Approximate values from a learned model for real and hypothetical materials.

Crystal  Symmetry  System  Method  Remark  Result
LaFeCoBiO₆  P1  at a temperature of 300 K  ML-r²SCAN+U  -  volumetric heat capacity at constant volume 2.82 MJ/(m³ K)
In₁₄SiBi  P4/mmm  -  ML-r2SCAN  -  maximum plasma frequency 7.23 eV
fcc Al(100)/tetragonal InGaAs₂(100) [zincblende (110)]  -  -  ML-r²SCAN+rVV10  -  shortest distance across the interface 2.49 Å
Y₆Ge₄O₁₇  P2/c  -  ML-r2SCAN  -  vibrational free energy F_vib at T = 100 K 66.7 meV atom⁻¹
Zn5Ir  P-62m  -  ML-r2SCAN  -  quasi-static Q_LSPR (−ε1/ε2) at 633 nm 0.30
CaPdGaAs₂  P4₂/nnm  -  ML-r2SCAN  -  resistivity–mean free path product along the worst axis 61 ×10⁻¹⁶ Ω m²
Ce3Be2NiN5  P-1  -  ML-r2SCAN  -  mean vibrational frequency 362 1/cm
RbGaOSe  Pmc21  -  ML-r²SCAN shifted to the HSE06 gap  -  ideal solar cell efficiency for a 0.5 μm thick absorber with direct absorption only 0.9 %
Zn4Te3Se  P-43m  -  ML-r²SCAN+rVV10  -  vibrational free energy F_vib at T = 1000 K -459 meV atom⁻¹
ScYIr₄  Immm  -  ML-r2SCAN  -  spectral reflectance R(λ) at 450 nm 62.7 %
BaRu₅Ga₂  Immm  -  ML-r2SCAN  -  volume 17.9 Å³ per atom
amorphous Hf72Si28 oxynitride with 35% N  -  -  ML-r²SCAN+rVV10  a learned potential made the glass  mean cationic coordination number ⟨CN⟩ 5.47